These calculated values have been blurred a little, so none is exact.

Approximate r2SCAN+rVV10 | TiN(100)/single-layer MoSSe (Se side down) | unrelaxed work of separation | about 1.11 J/m²
Note that the approximate r2SCAN metastable transition level above valence band (+1/0) for the complex formed by substitutional P on the Si site and substitutional Ge on the Si site in beta-silicon nitride is about 3.80 eV.
Note on the complex formed by a native Zn interstitial and substitutional N on the O site in wurtzite zinc oxide: binding energy (positive if they attract) (between neutral defects) with approximate HSE06 is 2.8 eV.
For the unrelaxed work of separation of crystalline MgNb on an amorphous HfSiO4 substrate, interfacial oxygen 7 nm⁻² (remark: a learned potential made the glass), approximate r2SCAN yields 1.7 J/m².
The approximate r2SCAN+rVV10 with HSE06 band edges functional places the electron barrier from the lower sheet into the upper for monolayer HfSSe stacked on monolayer InSe at about -0.59 eV.
Approximate r2SCAN+rVV10 with HSE06 band edges | monolayer Mo0.25W0.75S2 stacked on monolayer WSTe (remark: this method failed a lab check: barrier for holes) | hole barrier from the lower sheet into the upper | about 1.0 eV
Based on approximate HSE06, the binding energy (positive if they attract) (between neutral defects) for the complex formed by an O vacancy defect and substitutional Si on the Ga site in IGZO (InGaZnO4) (P2/m, alloy in an ordered configuration) is estimated at about 0.50 eV.
[approximate r2SCAN+rVV10 with HSE06 band edges] The hole barrier from the lower sheet into the upper for monolayer In2Se3-tet stacked on monolayer MoSe2 (remark: this method failed a lab check: barrier for holes) is -0.16 eV.
The approximate HSE06 (Ansatz, unrelaxed) result for the segregation energy from the bulk of a-Ti0.50(Si,Ge)0.50/Si0.5Ge0.5 interface model 3 with B_Ge in plane 3 (site 3, first shell of 2 Ge and 2 Si) is about -0.34 eV.
Within approximate r2SCAN, the transition level above valence band (+3/+1) for the complex formed by substitutional S on the O site and substitutional F on the O site in monoclinic gallium oxide comes to 0.08 eV.
For reference, the approximate r2SCAN+rVV10 with HSE06 band edges electron barrier for a Sc(0001)/LaInO3(001) (orthorhombic perovskite structure) stack (remark: the interface didn't stay intact) is 0.62 eV.
Modelling the complex formed by substitutional Ti on the Hf site and substitutional Mg on the Hf site in hafnium oxide (HfO2) (Pca21) (remark: Mg_Hf–Ti_Hf(-4) may not be converged) with approximate PBE0, one finds that the transition level above valence band (-3/-4) is about 5.9 eV.
